# Surrogate-model predictions for real and hypothetical materials

With ML-r²SCAN+rVV10 with HSE06 band edges, we obtain for a Pd(100) contact to 1L-SnS (remark: this method failed a lab check) a Schottky barrier height for electrons of 0.8 eV.
Calculations on monolayer MoSSe (Se side down) on Mo(110) with ML-r²SCAN+rVV10 with HSE06 band edges (remark: this method failed a lab check) yield a Schottky barrier height for electrons of 0.9 eV.